# Learned estimates of DFT results for real and hypothetical materials

We ran ML-r²SCAN with HSE06 band edges on the point defect V_{Hg} in Ca₂ZnHgAs₈Se₄S₃ in Cmcm (defect formation energy minimized over growth conditions) (remark: further charges may be stable) and found that its defect formation energy at mid-gap is 0.8 eV.
When Ag₃Sn₃Se₂OF₃ in P4/nmm is calculated with ML-DFT (r2SCAN), the direction-averaged phonon thermal conductivity of the isotopically pure crystal at room temperature from the Boltzmann transport equation with r2SCAN is 0.8 W/mK.